Properties predicted by machine learning.

| crystal | symmetry | functional | remark | predicted energy band gap [eV] |
|---|---|---|---|---|
| MoTc2P12 | C2/c | ML-HSE06 | - | 0.49 |
| Ir2PbC2N6 | P-1, #2 | ML-HSE06 | - | 1.97 |
| Li2S | P4/nmm | ML-HSE06 | - | 4.33 |
| KLi3(NH2)4 | P21212, #18 | ML-GW (G0W0@r2SCAN) | - | 5.75 |
| Ba8Sr6Ni | R-3, #148 | ML-HSE06 | - | 0.00 |
| KSmThC2O8 | Immm, #71 | ML-HSE06 | 4f levels left out | 6.16 |
| CsMg3In2PdSe7 | Pma2, #28 | an ML model of an optimally tuned hybrid with spin-orbit coupling | - | 1.67 |
| Cs4IrO4 | C2/m | ML-HSE06 | - | 2.28 |
| VInCu3P2O12 | P1, #1 | ML-HSE06 | - | 3.47 |
| CsAgZrSeS2 | Cmcm | ML-HSE06 | - | 1.27 |
| PrCr2Al20 | Fd-3m, #227 | ML-HSE06 | 4f levels left out | 0.00 |
| Bi25VO40 | C2 | ML-HSE06 | - | 3.31 |
| BaSr2Cu2F10 | R-3m, #166 | ML-GW (G0W0@HSE06) | - | 6.62 |
| BaIn2SiSe2Te4 | P1, #1 | ML-HSE06+D3 | - | 1.91 |
| Cs3Sr2MgBr9 | P-3m1, #164 | ML-HSE06 | - | 5.35 |
| Zn4Si2N7(N3) | Imm2, #44 | ML-HSE06 | - | 2.01 |